Machine-learning estimates, not calculations

formula	theory	remark	ideal work of separation [J m-2]
hexagonal SrAg5(0001)/cubic Al(111) interface	surrogate r2SCAN+rVV10	-	2.1
hexagonal TaS2(0001)/cubic GaSb(111)A interface	surrogate r2SCAN+rVV10	this method failed a lab check: work of separation	0.6
hexagonal Hf(10-10)/orthorhombic Na2PtO2(001) interface	surrogate r2SCAN+rVV10	this method failed a lab check: work of separation	1.5
Pm-3m ThTe(111) on Pnnm FeP2(001)	surrogate r2SCAN+rVV10	this method failed a lab check: work of separation	3.6
hexagonal La(0001)/cubic Au(100) interface	surrogate r2SCAN+rVV10	-	3.2
cubic V3Si(111)/cubic Co2FeAl(111) interface	surrogate r2SCAN+rVV10	-	5.4
hexagonal MoP(0001)/cubic MgCu2(110) interface	surrogate r2SCAN+rVV10	-	3.7
C2/m Ni3Sn4(001) on Fm-3m NaBr(100)	surrogate r2SCAN+rVV10	this method failed a lab check: work of separation	0.4
hexagonal ThIr5(0001)/orthorhombic CrB4(001) interface	surrogate r2SCAN+rVV10	-	5.5
tetragonal IrO2(100)/tetragonal ZnF2(110) interface	surrogate r2SCAN+rVV10	this method failed a lab check: work of separation	1.7
hexagonal Co(10-11)/cubic PdCu3(100) interface	surrogate r2SCAN+rVV10	-	3.5
cubic Co2MnGa(111)/cubic Au(111) interface	surrogate r2SCAN+rVV10	-	3.2
cubic ThRh3(111)/orthorhombic Ti3B4(001) interface	surrogate r2SCAN+rVV10	-	4
Cmcm ScGe(001) on Ibam SiSe2(100)	surrogate r2SCAN+rVV10	this method failed a lab check: work of separation	0.4
Ta-terminated Ta2B(001) (CuAl2 type) with a Cu(111) overlayer	surrogate r2SCAN+rVV10	this method has passed no lab check, and failed one on pairs that react	4.1
cubic TiC(100)/orthorhombic MoP2(010) interface	surrogate r2SCAN+rVV10	-	1.8
tetragonal CoPt(001)/hexagonal LaGa2(10-12) interface	surrogate r2SCAN+rVV10	-	3.4
orthorhombic PrScO3(100)/cubic LiBr(100) interface	surrogate r2SCAN+rVV10	-	0.7
tetragonal Gd2BiO2(101)/tetragonal MoO2(100) interface	surrogate r2SCAN+rVV10	-	1.5
Im-3m Fe(110) on P-3m1 CaMg2Bi2(0001)	surrogate r2SCAN+rVV10	this method failed a lab check: work of separation	1.8
hexagonal Tm(10-10)/rhombohedral Mo3Te4(10-11) interface	surrogate r2SCAN+rVV10	-	2.4
tetragonal TiAl(101)/cubic YSe(100) interface	surrogate r2SCAN+rVV10	-	1.6
cubic AgI(110)/orthorhombic BaBr2(100) interface	surrogate r2SCAN+rVV10	-	0.2
tetragonal TaP(001)/tetragonal Mo5Ge3(100) interface	surrogate r2SCAN+rVV10	-	3.6